Sb$_8$S$_5$O$_{15}$ (Cmcm)
functional: ML-GW (G0W0@r2SCAN)
estimated band gap: 4.06 eV